{"compound": "VHfBO6", "space_group": "P42nm", "method": "ML-r²SCAN+U", "magnon bandwidth [meV]": 12.3}